Learned estimates of DFT results:

compound & symmetry & system & functional & result \\
\hline
TiNbNi₂Si₄ & P4mm, No. 99 & (113) facet & ML-RPBE & adsorption energy of C by RPBE 1.9 eV \\
PdZn & P4/mmm, No. 123 & (102) facet & ML-r2SCAN meta-GGA & adsorption energy of H by r2SCAN -0.3 eV \\
Co₂Fe₃Sb₃ & Immm, No. 71 & (110) facet & ML-RPBE & adsorption energy of H by RPBE -0.2 eV \\
Co6As5 & C2/c & (001) surface & an ML model of the study of adsorption in HSE06 (starting from r2SCAN's structures) & adsorption energy of CO by HSE06 -1.9 eV \\
Ba₂Pd₃PtTl₂Sr₂ & P4̄m2, No. 115 & (112) facet & ML-RPBE & adsorption energy of O by RPBE -0.3 eV \\
In₃Ir(BO₃)₄ & P1̄, No. 2 & (100) facet & an ML model of the study of adsorption in HSE06 (starting from r2SCAN's structures) & adsorption energy of H2O by HSE06 -1.5 eV \\
Ti₅CoSb₂ & I4/mcm, No. 140 & (411) facet & ML-r2SCAN meta-GGA & adsorption energy of OH by r2SCAN -2.6 eV \\
Sc₂NbAlB₈ & P6/mmm, No. 191 & (101̄0) facet & an ML model of the study of adsorption in HSE06+D4 (starting from r2SCAN's structures) & adsorption energy of H2O by HSE06+D4 -1.2 eV \\
GdCoSn₄Sb₂Ir₃ & Cmm2, No. 35 & (132) facet & ML-RPBE & adsorption energy of O by RPBE -0.2 eV \\
Re₂IrB₆ & Cmcm, No. 63 & (061) facet & ML-RPBE & adsorption energy of OH by RPBE -0.8 eV \\
Sr3CaPd8 & R3m & (0001) surface & ML-r2SCAN meta-GGA & adsorption energy of H by r2SCAN -0.9 eV \\
TiIr₈ & I4/mmm, No. 139 & (411) facet & ML-BEEF-vdW, on RPBE's structures & adsorption energy of H by BEEF-vdW -0.5 eV \\